Neural-network predictions:

We ran ML-DFT-r2SCAN on La3HfCr4Si7 [P-62m] and found that its ω$_p$ is 1.56 eV.